These notes report only estimates from a machine-learned model of what the named methods would give, not calculations or measurements. Some random noise has been added.

This section concerns an Ag–B defect pair (Ag_Ge–B_Ge) in α-Ge, whose E_bind (energy released on pairing) for neutral defects in ML-HSE is about -0.1 eV.
This section concerns a Zn interstitial defect complexed with an Ag interstitial defect (Zn$_\text{i}$–Ag$_\text{i}$) in zinc-blende Si$_{0.5}$Ge$_{0.5}$ (ordered alloy structure), whose complex binding energy for neutral defects (positive means attraction) in ML-HSE is 0.5 eV.
The ML-HSE functional places the cluster binding energy (isolated neutral vacancy and dopants minus the neutral cluster) for the dopant-decorated vacancy N2TeV in Si-I at 7.8 eV.
If you need the E<sub>b</sub> (neutral defects, energy cost of separating the pair) for H at the Si position adjacent to P at the Ge position (H<sub>Si</sub>–P<sub>Ge</sub>) in zinc-blende Si<sub>0.5</sub>Ge<sub>0.5</sub> (compositionally ordered alloy), ML-HSE gives about 1.8 eV.
For a vacancy decorated with one Sb on adjacent substitutional sites in Ge with interstitial C attached, the interstitial binding energy (relative to the existing neutral cluster and a distant neutral interstitial, positive if bound) at the ML-HSE level of theory is 3.8 eV.
ML-HSE puts the binding energy of the complex (> 0 is attractive) for neutral defects for Cu at an interstitial site paired with an In atom occupying a Ge lattice site in zinc blende SiGe (an ordered alloy) at about 1.3 eV.
Using ML-HSE, we find that the binding energy E_b (neutral defects, positive = bound) for a substitutional strontium impurity complexed with cobalt in an interstitial position (Sr_{Si}–Co_{i}) in diamond cubic Si is 2.03 eV.
Density functional theory with ML-HSE puts the E_b (positive if bound) for neutral pair from neutral constituents for the Ag–Mg complex (Ag_{i}–Mg_{Si}) in silicon-I at 2.0 eV.
In ML-HSE, the pair binding energy (positive = bound) for neutral pair from neutral constituents associated with La on Si's site next to Pd on Si's site in zinc-blende SiGe (F-43m, an ordered alloy) is 1.3 eV.
The ML-HSE result for the total neutral-cluster binding energy of the vacancy-dopant cluster As3MgV in elemental silicon is 7.3 eV.
The ML-HSE functional places the binding energy (positive if they attract) (between neutral defects) for the Co–Sr complex (Co_Si–Sr_Ge) in zinc-blende GeSi (ordered arrangement of the alloy atoms) at 2.0 eV.
The ML-HSE result for the trapping energy (energy released when the neutral cluster binds one more neutral interstitial) of the Mn_i defect attached to the vacancy-dopant cluster SnV in diamond cubic Si (Fd-3m) is 2.8 eV.
